Estimated by a model fitted to DFT

Calculations on Pnma SrY2O4(001) on Fd-3m Ge(111) with surrogate r2SCAN+rVV10 yield an interface separation energy of 1.37 J m-2.

Calculations on hexagonal Nb2GaC(10-10)/tetragonal ScVO4(100) with surrogate r2SCAN+rVV10 (remark: this method failed a lab check: work of separation) yield an interface separation energy of 0.8 J m-2.

With surrogate r2SCAN+rVV10, we obtain for P-3m1 SrMg2Sb2(0001) on P-3m1 Mg3Sb2(10-11) an interface separation energy of 0.94 J m-2.

Calculations on P-3m1 SiTe2(10-10) on P-3m1 MgI2(01-11) with surrogate r2SCAN+rVV10 (remark: this method failed a lab check: work of separation) yield an interface separation energy of 0.16 J m-2.

Calculations on rhombohedral Sb(01-15)/cubic NaH(100) with surrogate r2SCAN+rVV10 (remark: this method failed a lab check: work of separation) yield an interface separation energy of 0.29 J m-2.

Calculations on monoclinic Ni3Sn4(001)/tetragonal TaRu(110) with surrogate r2SCAN+rVV10 yield an interface separation energy of 3.33 J m-2.

Calculations on rhombohedral Ni3Se2(10-11)/cubic Co2FeAl(100) with surrogate r2SCAN+rVV10 yield an interface separation energy of 2.47 J m-2.

Calculations on cubic K2O(111)/rhombohedral TlSbTe2(0001) with surrogate r2SCAN+rVV10 yield an interface separation energy of 0.49 J m-2.

With surrogate r2SCAN+rVV10, we obtain for R-3m NaLuS2(10-14) on Pnma CaH2(011) an interface separation energy of 0.8 J m-2.

With surrogate r2SCAN+rVV10, we obtain for monoclinic Pt5Se4(001)/cubic ZrMo2(111) an interface separation energy of 3.29 J m-2.

Calculations on Fm-3m ScAs(100) on Fd-3m MgIn2S4(100) with surrogate r2SCAN+rVV10 (remark: this method failed a lab check: work of separation) yield an interface separation energy of 0.6 J m-2.

With surrogate r2SCAN+rVV10, we obtain for hexagonal NbAu2(10-10)/cubic Ta(100) an interface separation energy of 4.6 J m-2.

With surrogate r2SCAN+rVV10, we obtain for P-6m2 TaN(11-20) on Pnnm OsSb2(010) (remark: this method failed a lab check: work of separation) an interface separation energy of 2.22 J m-2.

With surrogate r2SCAN+rVV10, we obtain for orthorhombic ScAlO3(110)/trigonal Mg4Nb2O9(0001) an interface separation energy of 1.75 J m-2.

Calculations on tetragonal Ti5Si4(100)/orthorhombic V3B4(112) with surrogate r2SCAN+rVV10 yield an interface separation energy of 4.09 J m-2.

With surrogate r2SCAN+rVV10, we obtain for cubic TiW(110) [bcc (110)]/tetragonal Sn(100) an interface separation energy of 3 J m-2.

With surrogate r2SCAN+rVV10, we obtain for trigonal Ti3O(0001)/cubic YZn(110) an interface separation energy of 3.15 J m-2.

With surrogate r2SCAN+rVV10, we obtain for TiSi2(010) (Fddd)/hexagonal Ti5Si3(0001) an interface separation energy of 3.68 J m-2.

Calculations on Co(0001) on TaC(110) (rock salt structure) with surrogate r2SCAN+rVV10 (remark: this method has passed no lab check, and failed one on pairs that react) yield a work of interfacial separation per unit area of 4.5 J m-2.

With surrogate r2SCAN+rVV10, we obtain for trigonal Pr2O2S(01-11)/orthorhombic Sb2S3(101) an interface separation energy of 0.58 J m-2.

Calculations on CuZn(110) in contact with C49-type HfSi2(101) with surrogate r2SCAN+rVV10 (remark: this method has passed no lab check, and failed one on pairs that react) yield a work of interfacial separation per unit area of 2.47 J m-2.

With surrogate r2SCAN+rVV10, we obtain for P6/mmm AlB2(10-12) on P63/mmc Zn(0001) an interface separation energy of 1.41 J m-2.

With surrogate r2SCAN+rVV10, we obtain for rhombohedral Ba2PCl(0001)/tetragonal Ba2ZnN2(101) an interface separation energy of 0.24 J m-2.

With surrogate r2SCAN+rVV10, we obtain for orthorhombic Ag3PS4(100)/cubic Ag2O(100) an interface separation energy of 1.17 J m-2.

Calculations on rhombohedral Bi2Se3(0001)/cubic BP(111)B with surrogate r2SCAN+rVV10 yield an interface separation energy of 0.32 J m-2.

Calculations on TaN(10-11) (P-62m)/tetragonal CdGeAs2(100) with surrogate r2SCAN+rVV10 (remark: this method failed a lab check: work of separation) yield an interface separation energy of 1.59 J m-2.

With surrogate r2SCAN+rVV10, we obtain for Fm-3m CoSi2(111) on P3121 AlAsO4(0001) (remark: this method failed a lab check: work of separation) an interface separation energy of 0.91 J m-2.

With surrogate r2SCAN+rVV10, we obtain for TaN(11-20) (P-6m2)/hexagonal Al5C3N(0001) (remark: this method failed a lab check: work of separation) an interface separation energy of 2.69 J m-2.

Calculations on tetragonal Mo2B(211)/tetragonal HfH2(101) with surrogate r2SCAN+rVV10 yield an interface separation energy of 3.62 J m-2.

Calculations on hexagonal CdSe(0001)A/orthorhombic BaBr2(001) with surrogate r2SCAN+rVV10 yield an interface separation energy of 0.34 J m-2.

With surrogate r2SCAN+rVV10, we obtain for Fm-3m Pt(110) on Pca21 HfO2(100) (remark: this method failed a lab check: work of separation) an interface separation energy of 1.62 J m-2.

With surrogate r2SCAN+rVV10, we obtain for orthorhombic Cu2SnTe3(101)/rhombohedral Bi2Se3(0001) (remark: this method failed a lab check: work of separation) an interface separation energy of 0.36 J m-2.